# Neural-network predictions for materials that may not exist (not simulated directly)

Rh4V (I4/m), (110) slab / ML-r²SCAN / γ_surf 2.66 J m⁻²
Ag2CaO2 (I4_1/amd), (103) slab / ML-r2SCAN+rVV10 / γ_surf 1.00 J m⁻²